ML-r²SCAN gives In<sub>2</sub>Ge(1 0 0) surface (P2<sub>1</sub>/m) a surface energy of 0.4 J/m².
ML-r2SCAN+rVV10 predicts that MnGeON (P4/nmm) has a shear modulus of 27 GPa.
ML-HSE06+SOC gives the In<sub>0.375</sub>Al<sub>0.625</sub>P/Al<sub>0.9375</sub>Ga<sub>0.0625</sub>As heterojunction, strained to GaAs (110) (remark: this method failed a lab check) an electron barrier from the first layer into the second of 0.1 eV.
ML-GGA-PBEsol predicts that Zr<sub>3</sub>Te (Amm2) has a bulk modulus of 108 GPa.
ML-r2SCAN+rVV10 with HSE06 band edges predicts that interstitial H in AgScGeTe4 (I-4) (in the growth that favours it most) (remark: further charges may be stable) has a formation energy with Fermi level in mid gap of 1.5 eV.
ML-r²SCAN gives BeGeSb<sub>2</sub>(1 1 0) surface (I-42d) a surface energy of 0.8 J/m².
ML-r²SCAN predicts that Cu<sub>2</sub>Al<sub>2</sub>Li<sub>2</sub>Sr<sub>2</sub>SO<sub>9</sub> (I2<sub>1</sub>2<sub>1</sub>2<sub>1</sub>) (temperature: 300) has a mean lattice thermal conductivity with one isotope of each element at 300 K by the Boltzmann equation in r2SCAN of 1.5 W/(m K).
ML-HSE gives MnGe<sub>2</sub>Se<sub>4</sub> (Fd-3m) an electronic permittivity of 12.
ML-r2SCAN+rVV10 predicts that orthorhombic Ba<sub>2</sub>In<sub>2</sub>O<sub>5</sub>(100) on bcc Cs(110) (remark: this method failed a lab check) has a work of separation of 1.5 J/m².
ML-r²SCAN gives Fe<sub>8</sub>MnHf<sub>3</sub> (R3m) a plasma frequency of 3.1 eV.
ML-r2SCAN+D3 gives Si<sub>0.08</sub>As<sub>0.54</sub>Te<sub>0.38</sub> glass (remark: a learned potential made the glass) a formation energy of 0.1 eV/atom.
ML-r2SCAN+rVV10 gives Ac2OTe2 (I41md) an electron effective mass of 0.4 electron masses.
ML-r²SCAN gives the (100) surface of TaWOsB (Cmc21) a work function of 4.7 eV.
ML-r2SCAN on a learned potential's paths gives vanadium diffusion via vacancies in V<sub>3</sub>C (Pm-3n) (path: the easiest) a migration barrier of 1.0 eV.
ML-r²SCAN predicts that Y<sub>7</sub>Ga<sub>14</sub>SiNi<sub>8</sub> (C2/m) has a bulk modulus of 107 GPa.
ML-r²SCAN predicts that ScPt<sub>2</sub>Zr<sub>5</sub> (I4/mmm) has an estimated band gap of 0.0 eV.